{"compound": "RhNi14Co7Sc11Mg3", "space_group": "I4/mmm, No. 139", "system": "(112) surface plane", "method": "ML-BEEF-vdW, on RPBE's structures", "ΔE_ads of H* (DFT, BEEF-vdW) [eV]": -0.74}
{"compound": "cuspidine-type Ga2Pr4O9", "system": "Li_Ga defect", "method": "ML-DD-RSH-CAM", "remark": "further charges may be stable; 4f levels left out", "transition level ε(0/+1) measured from the VBM [eV]": 2.02}
{"compound": "Cd3TeSe2", "space_group": "Imm2, No. 44", "method": "ML-r2SCAN", "remark": "without LO-TO splitting", "highest-frequency Γ mode without LO–TO splitting [1/cm]": 183}
{"compound": "CuY3O5", "space_group": "P63/mmc, No. 194", "system": "O vacancy migration, ion charge: -2, path: the easiest", "method": "ML-HSE06 on a learned potential's paths", "barrier height for migration [eV]": 0.92}
{"compound": "In0.125Al0.625Ga0.25N/In0.0625Al0.75Ga0.1875N on GaN(0001)", "method": "ML-HSE06 + spin-orbit coupling", "remark": "this method failed a lab check", "barrier height for electrons going from the first layer to the second layer [eV]": 0.38}
{"compound": "Cu2WS4(001) (I-42m) deposited on In6S7(101) (P21/m)", "method": "ML-r2SCAN+rVV10 with HSE06 band edges", "barrier height for holes going from the film to the substrate [eV]": -1.42}
{"compound": "CrTe2 in bilayer form", "method": "ML-r2SCAN+rVV10", "remark": "this method failed a lab check", "interfacial work of separation [J m-2]": 0.509}
{"compound": "HfCu2Te3", "space_group": "C2/m, No. 12", "system": "(40-1) surface plane, from the bulk band edges", "method": "ML-r2SCAN", "ionization potential (IP) [eV]": 4.56}
{"compound": "Co3Ni3S8", "space_group": "R-3m, No. 166", "system": "Ni_S + S_Ni antisite pair, charge: 0", "method": "ML-r2SCAN", "antisite pair formation energy (nearby sites) [eV]": 3.12}
{"compound": "C8H12N2O8Zn", "space_group": "P21/c, No. 14", "method": "ML-r2SCAN and r2SCAN+rVV10", "clamped-ion dielectric permittivity ε(∞)": 2.76}
{"compound": "diamond-structured C(110)/Na(110) interface", "method": "ML-r2SCAN+rVV10", "remark": "this method failed a lab check", "ideal work of separation (W_sep) [J m-2]": 1.76}
{"compound": "Ba3MgPa2O9", "space_group": "P-3m1", "method": "ML-r2SCAN", "valence-band hole effective mass [m0]": 1.69}
{"compound": "TiMn2MgO6", "space_group": "R-3, No. 148", "method": "ML-r2SCAN+U", "modulus of rigidity (G) [GPa]": 79}
{"compound": "Ni2Cr16Al", "space_group": "P6/mmm, No. 191", "method": "ML-r2SCAN", "modulus of rigidity (G) [GPa]": 101}
{"compound": "TaZrCaRbO6", "space_group": "Pnma, No. 62", "method": "ML-r2SCAN", "bulk elastic modulus [GPa]": 131}
{"compound": "V2Ti2O9", "space_group": "C2/c, No. 15", "method": "ML-GW (G0W0@r2SCAN)", "predicted E_gap [eV]": 3.46}
{"compound": "non-crystalline N93Si7 (mass density 3.299 g cm⁻³)", "method": "ML-r2SCAN+rVV10", "remark": "a learned potential made the glass", "formation energy [eV atom⁻¹]": 0.11}
{"compound": "amorphous Al76Ti11Ni9Zn4 oxide", "method": "ML-r2SCAN+rVV10", "remark": "a learned potential made the glass", "formation energy [eV atom⁻¹]": -3.09}
{"compound": "stack with a mixed oxide of vanadium (75%) and radium (25%) between amorphous SiO2 and amorphous HfO2", "method": "ML-r2SCAN", "remark": "a learned potential made the glass; this method failed a lab check; the HfO2 is largely crystalline", "change in threshold voltage [V]": -0.601}
{"compound": "PbSn0.75Ti0.25O3/BaSnO3 heterojunction grown on LaScO3(001)", "method": "an ML model of a dielectric-dependent hybrid + spin-orbit coupling", "remark": "this method failed a lab check", "barrier height for electrons going from the first layer to the second layer [eV]": -1.05}
{"compound": "C26H38N2", "space_group": "P-1, No. 2", "method": "ML-r2SCAN+rVV10", "predicted E_gap [eV]": 3.77}
{"compound": "atacamite (Cu2O3H3Cl)", "method": "ML-r2SCAN+rVV10", "E_f [eV atom⁻¹]": -0.96}
{"compound": "Ba6RuNb4O18", "space_group": "R-3m", "method": "ML-r2SCAN", "CBM effective mass [m0]": 5.9}
{"compound": "Ir2Ga2O7", "space_group": "Fd-3m, No. 227", "method": "ML-r2SCAN", "modulus of rigidity (G) [GPa]": 95}
{"compound": "Sr2LaNbO6", "space_group": "I4/m", "system": "F on O's site", "method": "ML-r2SCAN with HSE06 band edges", "remark": "further charges may be stable", "transition level ε(0/+1) measured from the VBM [eV]": 4.24}
{"compound": "MoSnSe4", "space_group": "P-6m2, No. 187", "system": "(10-12) surface plane", "method": "ML-r2SCAN+rVV10", "surface formation energy [J m-2]": 0.68}
{"compound": "Pd5Ir2Al3La2", "space_group": "Cmcm, No. 63", "system": "(001) surface plane", "method": "ML-r2SCAN", "surface formation energy [J m-2]": 1.47}
{"compound": "NiCuVMnTi4", "space_group": "Pmmm, No. 47", "method": "ML-r2SCAN", "E_f [eV atom⁻¹]": -0.16}
{"compound": "Mo5Si3(100) (I4/mcm)/Y2O2Se(0001) (P-3m1) interface", "method": "ML-r2SCAN+rVV10", "remark": "this method failed a lab check", "separation work [J m-2]": 1.72}
{"compound": "Cu2In2Al5Zr", "space_group": "Cm, No. 8", "method": "ML-r2SCAN", "remark": "without LO-TO splitting", "highest-frequency Γ mode without LO–TO splitting [1/cm]": 348}
{"compound": "ZnAl2O4(001)/Ir(001) interface", "method": "ML-r2SCAN+rVV10 with HSE06 band edges", "Schottky barrier height for electrons [eV]": 3.04}
{"compound": "Rh2BeSn", "space_group": "I4/mmm", "system": "(001) surface", "method": "ML-r2SCAN", "surface formation energy [J m-2]": 1.67}